We used a machine-learned model to estimate what the named method would give for every value below; these are not calculations or measurements. Some random noise has been added.

Density functional theory with estimated r2SCAN puts the relaxed separation energy per unit area for a film of W(110) on tungsten carbide-type TaN(10-10) with 4.7 atoms/nm² of O at the interface (remark: not checked against measurements) at about 1.0 J/m².
The entry for Au(111) bonded to Sr-ended SrHfO3(101) (orthorhombic perovskite structure) with 1.1e15 atoms/cm² of Cl in between (remark: this method failed a lab check: a work of adhesion's change between two substrates) records the estimated r2SCAN+rVV10 relaxed work of separation (cost per unit area of detaching the film, with the impurity on the more favourable face) as about 1.2 J/m².
Checked the estimated HSE06 total cluster binding energy for a vacancy decorated with one As and one In on adjacent substitutional sites in Ge (remark: all defects neutral) and got 2.8 eV.
Property: film-substrate work of separation (including relaxation, with the impurity remaining on the surface where it is more stable); system: the Sn(100)/ZrSiO4(101) (zircon structure) boundary decorated with an amount of Cr equivalent to 0.25 ML (remark: not checked against measurements); estimated r2SCAN value: 1.14 J/m².
Property: segregation energy per dopant atom; system: the Ag_i defect where YPd3 meets Ge(001) (remark: an idealized interface); estimated r2SCAN value: -1.80 eV.
For Rh(001) bonded to ZrSiO4(101) (zircon structure) with Cl at a dose of 2.5e14 cm^-2 in between (remark: this method failed a lab check: a work of adhesion's change between two substrates), we find the estimated r2SCAN+rVV10 relaxed separation work (lower of the values for leaving the impurity on the film or on the substrate) to be about 0.9 J/m2.
The table lists the estimated r2SCAN+rVV10 relaxed film-substrate work of separation for the Rh(001)/Ti2N(111) (anti-rutile structure) junction incorporating 8.6 atoms/nm² of N (remark: this method has passed no lab check, and failed one on pairs that react) as 2.4 J/m2.
With the estimated HSE06 functional, the sequential binding energy (energy with which the preformed neutral cluster holds one further neutral interstitial) for the S interstitial held at a vacancy with one Sn on neighbouring lattice sites in germanium works out to 2.70 eV.
As for a single Y atom replacing Si as a nearest neighbour of a single Br atom replacing O in ZrSiO4 (I41/amd) (remark: all defects neutral), the pairwise binding energy with estimated HSE06 comes out at 6.91 eV.
The binding energy (separated minus paired, all defects neutral) obtained with estimated HSE06 for the nearest-neighbour configuration of H on the As sublattice and a single Au atom replacing Ga in GaAs (F-43m) is 1.5 eV.
The estimated HSE06 total cluster binding energy for a single SNV defect in Si (Fd-3m) (remark: all defects neutral) is 5.14 eV.
The estimated HSE06 data give the binding energy (drop in energy from two distant neutral defects to one neutral pair) for the nearest-neighbour configuration of a single Ag interstitial and an interstitial Ag atom in GaAs (F-43m) as 1.02 eV.
The estimated HSE06 data give the neutral-pair binding energy (positive when the pair is more stable than its separate neutral parts) for the nearest-neighbour pair of a vacant Sb site and Te on the Sb sublattice in GaSb (F-43m) as 1.67 eV.
For the Te_O substitutional defect directly beside interstitial C in rutile TiO2, the binding energy (energy released when two neutral defects form a neutral pair) at the estimated HSE06 level of theory is about -0.69 eV.
In estimated r2SCAN, the interfacial segregation energy (energy at the preferred interface site, taking the semiconductor interior as zero) associated with a substitutional Te atom at the interface of TiAl3 on Si(111) (remark: an idealized interface) is -1.87 eV.
Estimated HSE06 puts the interstitial binding energy (relative to the existing neutral cluster and a distant neutral interstitial, positive if bound) for germanium containing the W_i defect attached to the vacancy-centred N2V cluster at about 4.8 eV.
